Machine-learning estimates, not calculations

orthorhombic Pd2B (101)/B2 LiTl (100) interface by estimated r²SCAN+rVV10 → ideal work of separation (W_sep) 2.26 J/m^2